Approximate values: calculated results with some random noise added.

Evaluating the E<sub>bind</sub> (F<sub>O</sub>[1+] + Mg<sub>Si</sub>[0] ⇌ (F<sub>O</sub>–Mg<sub>Si</sub>)[1+], energy cost of separating the pair) for F substituting for O paired with Mg substituting for Si in α-quartz silicon dioxide (remark: the host may rearrange around F_O–Mg_Si(+1); the host may rearrange around Mg_Si(0)) with approximate hybrid DFT (HSE06) gives 2.09 eV.
In approximate hybrid DFT (HSE06), the E<sub>bind</sub> (Zr<sub>Y</sub>[1+] + H<sub>i</sub>[1+] ⇌ (Zr<sub>Y</sub>–H<sub>i</sub>)[2+], energy cost of separating the pair) associated with Zr substituting for Y paired with H in an interstitial position in cubic yttria is about -0.35 eV.
Checked the approximate PBE0 E<sub>bind</sub> (N<sub>O</sub>[4+] + Cu<sub>i</sub>[2+] ⇌ (N<sub>O</sub>–Cu<sub>i</sub>)[6+], energy cost of separating the pair) for N on O's site next to interstitial Cu in monoclinic HfO2 (P21/c) (remark: the host may rearrange around N_O–Cu_i(+6); N_O–Cu_i(+6) may not be converged) and got about -1.4 eV.
In this work, the E<sub>bind</sub> (As<sub>Si</sub>[1+] + B<sub>Si</sub>[0] ⇌ (As<sub>Si</sub>–B<sub>Si</sub>)[1+], energy cost of separating the pair) for As substituting for Si paired with B substituting for Si in quartz (silicon dioxide) (P3<sub>2</sub>21) at the approximate DFT (r2SCAN) level is 0.35 eV.
